# Neural-network predictions for real and hypothetical materials

According to ML-r2SCAN+rVV10, amorphous Zn41Sn37B22 oxide (remark: a learned potential made the glass) has a formation energy per atom of -1.9 eV atom⁻¹.

At the ML-r2SCAN+rVV10 level, amorphous Al76Si19B5 oxide (remark: a learned potential made the glass) shows a formation energy per atom of -3.1 eV atom⁻¹.

According to ML-r2SCAN+rVV10, a-(HfO₂)₀.₆₄(Al₂O₃)₀.₁₆₃(ZrO₂)₀.₁₉₈ (remark: a learned potential made the glass) has a formation energy per atom of -3.6 eV atom⁻¹.

According to ML-r2SCAN+rVV10, a-C₄₁Si₃₃N₂₆ (2.847 g/cc) (remark: a learned potential made the glass) has a formation energy per atom of -0.2 eV atom⁻¹.

According to ML-r2SCAN+rVV10, a-(Ta₂O₅)₀.₆₂₂(Al₂O₃)₀.₁₈(ZrO₂)₀.₁₉₈ (remark: a learned potential made the glass) has a formation energy per atom of -3.1 eV atom⁻¹.

At the ML-r2SCAN+rVV10 level, a-P₂₈C₄₄N₁₇H₁₁ (at.%, 2.996 g/cc) (remark: a learned potential made the glass) shows a formation energy per atom of 0.1 eV atom⁻¹.

At the ML-r2SCAN+rVV10 level, a-(HfO₂)₀.₅₆₁(Ta₂O₅)₀.₂₂(SiO₂)₀.₂₂ (remark: a learned potential made the glass) shows a formation energy per atom of -3.3 eV atom⁻¹.

At the ML-r2SCAN+rVV10 level, amorphous Ba75Al25 oxynitride with 57% N (remark: a learned potential made the glass) shows a formation energy per atom of -1.8 eV atom⁻¹.

At the ML-r2SCAN+rVV10 level, a-(Al₂O₃)₀.₃₅₁(SrO)₀.₅₈₁(SiO₂)₀.₀₆₈ (remark: a learned potential made the glass) shows a formation energy per atom of -3.3 eV atom⁻¹.

According to ML-r2SCAN+rVV10, amorphous Pd76Y16Al8 oxide (remark: a learned potential made the glass) has a formation energy per atom of -1.5 eV atom⁻¹.

At the ML-r2SCAN+rVV10 level, amorphous As8In5P6Se81 (remark: a learned potential made the glass) shows a formation energy per atom of 0.0 eV atom⁻¹.

According to ML-r2SCAN+rVV10, a-(In₂O₃)₀.₃₀₇(ZnO)₀.₃₇₉(ZrO₂)₀.₃₁₄ (remark: a learned potential made the glass) has a formation energy per atom of -2.2 eV atom⁻¹.

According to ML-r2SCAN+rVV10, a-Ag₁₈Al₅Te₇₇ (at.%) (remark: a learned potential made the glass) has a formation energy per atom of 0.0 eV atom⁻¹.

At the ML-r2SCAN+rVV10 level, a-(B₂O₃)₀.₄₇₇(HfO₂)₀.₄₆₂(Sc₂O₃)₀.₀₆₂ (remark: a learned potential made the glass) shows a formation energy per atom of -3.0 eV atom⁻¹.

At the ML-r2SCAN+rVV10 level, a-Ta₀.₅₈Si₀.₄₂O₁.₇₈N₀.₃₄ (remark: a learned potential made the glass) shows a formation energy per atom of -2.7 eV atom⁻¹.

At the ML-r2SCAN+rVV10 level, a-Ge₂₆Te₅₅Se₁₉ (at.%) (remark: a learned potential made the glass) shows a formation energy per atom of 0.0 eV atom⁻¹.